Within an ML model of a learned potential, amorphous Se92Y8 oxynitride with 23% N is found to have a density of 3.90 g/cm³.